Machine-learning estimates, not calculations

Cr(110) (Im-3m) on TaO2(100) (P42/mnm)
functional: ML-estimated r2SCAN+rVV10
work of separation: 2.53 J/m²

Mo3Ge(100) (Pm-3n) on V3Ge(100) (Pm-3n)
functional: ML-estimated r2SCAN+rVV10
work of separation: 4.93 J/m²

SmRh(100) (Pm-3m) on KYS2(0001) (R-3m)
functional: ML-estimated r2SCAN+rVV10
remark: this method failed a lab check: work of separation
work of separation: 0.78 J/m²

Re(10-10) (P63/mmc) on Ti3AlC2(0001) (P63/mmc)
functional: ML-estimated r2SCAN+rVV10
work of separation: 5.38 J/m²

IrO2(110) (P42/mnm) on CaBr2(100) (Pnnm)
functional: ML-estimated r2SCAN+rVV10
remark: this method failed a lab check: work of separation
work of separation: 1.24 J/m²

Nb(110) (Im-3m) on PbO(100) (Pbcm)
functional: ML-estimated r2SCAN+rVV10
remark: this method failed a lab check: work of separation
work of separation: 0.9 J/m²

Pt2Si3(0001) (P63/mmc) on Nb3B2(110) (P4/mbm)
functional: ML-estimated r2SCAN+rVV10
work of separation: 4.17 J/m²

Zr3GeO8(101) (I-42m) on CaP(10-10) (P-62m)
functional: ML-estimated r2SCAN+rVV10
work of separation: 1.88 J/m²